Machine-learning estimates, not calculations

ML-estimated HSE06 run on θ-Al2O3, complex of interstitial hydrogen and a nitrogen interstitial finished: binding energy (positive if they attract) (H_i(-1) + N_i(-1) → H_i–N_i(-2)) = -0.18 eV
ML-HSE06 run on monoclinic HfO2, tin substituting for hafnium next to interstitial nitrogen finished: binding energy (positive if they attract) (Sn_Hf(0) + N_i(+3) → Sn_Hf–N_i(+3)) = 0.56 eV
ML-estimated HSE06 hybrid DFT run on Si-I, substitutional P dopant complexed with a vanadium interstitial defect finished: binding energy (positive if they attract) (Fermi level at the valence band's top) = -0.73 eV
ML-HSE06 run on 4H-SiC, As substituting for Si paired with Ge at a C site finished: binding energy with the Fermi level at mid-gap = 0.26 eV
ML-estimated HSE06 run on α-quartz SiO2 in P3221, complex of F at an interstitial site and a single Cu interstitial at nearest-neighbour separation finished: neutral-state association energy = 5.87 eV
estimated HSE06 run on β-Si3N4, Ta on the Si sublattice next to the C_N substitutional defect finished: binding energy (positive if they attract) (C_N(+1) + Ta_Si(+1) → C_N–Ta_Si(+2)) = -0.88 eV
ML-estimated HSE06 run on Hf0.5Zr0.5O2 in hafnia's polar orthorhombic form, with Hf and Zr in alternate (001) planes, H_i interstitial beside Mn at a Hf site finished: binding energy (positive if they attract) (Fermi level at the conduction band's bottom) = -0.1 eV
ML-estimated HSE06 run on beta-Ga2O3 in C2/m, C_i-F_i complex finished: binding energy (positive if they attract) (C_i(+2) + F_i(-1) → C_i–F_i(+1)) = 1.59 eV
ML-HSE06 run on wurtzite GaN, As on N's site next to Si on N's site finished: binding energy (positive if they attract) (between neutral defects) = 0.56 eV
surrogate HSE06 run on wurtzite AlN, nearest-neighbor pair of S at a N site and a P_Al substitution finished: binding energy (positive if they attract) (Fermi level at mid-gap) = -1.17 eV
ML-predicted HSE06 run on baddeleyite (ZrO2), Si on Zr's site next to interstitial Cl finished: pair binding energy (Si_Zr(+1) + Cl_i(+2) → Si_Zr–Cl_i(+3)) = 0.82 eV
ML-estimated HSE06 run on hexagonal La2O3, complex of C on the O site and Hf in place of one La atom finished: binding energy for C_O(+6) + Hf_La(+1) → C_O–Hf_La(+7) = 0.24 eV
ML-HSE06 run on h-BN, boron in place of one nitrogen atom next to an extra, interstitial copper atom finished: binding energy (positive if they attract) (B_N(-1) + Cu_i(+1) → B_N–Cu_i(0)) = 2.95 eV
ML-HSE06 run on bixbyite In2O3, F_O-Si_O complex finished: binding energy (attraction positive) for F_O(+1) + Si_O(0) → F_O–Si_O(+1) = 0.36 eV
ML-estimated HSE06 run on anatase TiO2, Ga on Ti's site next to Ge on Ti's site finished: binding energy in the neutral charge state = 0.12 eV
ML-HSE06 run on 2H-MoS2 in P63/mmc, extra Li atom between lattice sites and the B-on-Mo substitution on neighbouring sites finished: binding energy (positive if they attract) (B_Mo(-2) + Li_i(+1) → B_Mo–Li_i(-1)) = 1.3 eV
surrogate HSE06 run on zinc-blende GaAs in F-43m, single As atom replacing Ga and a vacancy on the Ga sublattice side by side finished: stabilization energy of the pair in As_Ga(+1) + v_Ga(-3) → As_Ga–v_Ga(-2) = 0.97 eV
ML-estimated HSE06 run on rock-salt MgO, B on Mg's site next to interstitial Fe finished: neutral-state association energy = 1.99 eV
estimated HSE06 run on diamond-cubic Ge in Fd-3m, C_Ge-Cu_i complex finished: binding energy of the neutral pair = 0.03 eV
surrogate HSE06 run on cubic GaP, Ga atom at an interstitial site beside W at a Ga site finished: binding energy (positive if they attract) (between neutral defects) = 1.92 eV
ML-estimated HSE06 run on cubic InP in F-43m, first-neighbour pair formed by the Cl interstitial and Y at a site normally held by In finished: binding energy (positive if they attract) (between neutral defects) = 0.32 eV